compound  symmetry  method  result
monoclinic KSrPS4  No. 11  ML-r2SCAN shifted to the HSE06 gap  estimated onset above band gap 0.499 eV
orthorhombic MgHfO2F2  No. 65  ML-r2SCAN  elastic constant (C12) 58 GPa
monoclinic Ca3Ni2Si3S12  No. 15  ML-r2SCAN+U  magnetisation 0.016 T
orthorhombic Nb4Mn3Ru  No. 47  ML-r2SCAN  universal anisotropy index 0.41